Estimated by a model fitted to DFT

1. P63mc Ru7B3(10-10) on P4/mmm PdHg(101): ML-estimated r2SCAN+rVV10 work of separation 2.96 J/m²